Estimates, from a fitted model

For each compound: ML-estimated Debye characteristic temperature [K]; ML-estimated formation enthalpy [eV/atom]; ML-estimated melting temperature [kelvin]; ML-estimated hardness [GPa]; ML-estimated coefficient of thermal conductivity [W/(m K)]
CrGa$_5$Ce is 312 -0.38 1300 3.89 12.7
NiGe$_{0.9}$Al$_{0.1}$ is 387 -0.34 1200 5.8 19.5
Sr$_2$CuTe$_{0.06}$W$_{0.94}$O$_6$ is 362 -2.5 1900 7.6 2.51
Sr$_3$Al$_{1.98}$Ni$_{0.02}$Si$_3$O$_{12}$ is 695 -3.4 2000 14.1 5.1
Nb3InO6 [P6322] is 388 -2.5 1800 9.6 3.60
LaNiSbO is 249 -1.9 1600 4.22 3.99
CaNiC is 389 -0.16 1500 5.3 10.7
LaV2Si20 is 560 -0.16 1400 9.0 5.5
Hf4Al3Te16 is 173 -0.72 1300 1.61 1.06
Ce7Ni3.34Ge4.66In6 is 229 -0.72 1300 4.04 1.43
Ba0.4Sr0.6Pb3 is 130 -0.44 980 0.93 12.3
Ce$_{0.74}$Y$_{0.26}$ is 141 -0.08 920 0.367 8.2
MgS$_2$ is 452 -1.2 1300 4.26 4.64
SiB$_2$ is 1032 -0.11 1800 24.3 63
Sm-Sn-Pt compound SmSn2Pt3 is 223 -0.9 1700 4.75 15.7
CuRh$_2$Se$_{3.74}$Te$_{0.26}$ is 193 -0.44 1200 3.17 1.70
PAg is 235 -0.02 980 2.13 1.42
Zr$_2$Ni$_{0.89}$Fe$_{0.11}$ is 227 -0.35 1300 6.1 6.0
SrCu$_2$As$_{0.44}$Sb$_{1.56}$ is 229 -0.53 1200 2.64 17.3
PrNiIn5 is 241 -0.42 1200 2.24 41.5
Sm-Ni-Pt compound SmNi4Pt is 344 -0.42 1800 5.1 29.4
HS2Tb is 274 -1.6 1200 2.84 2.18
SbGeSe is 193 -0.21 840 1.83 2.25
TlYS$_2$ is 228 -1.7 1600 1.81 1.46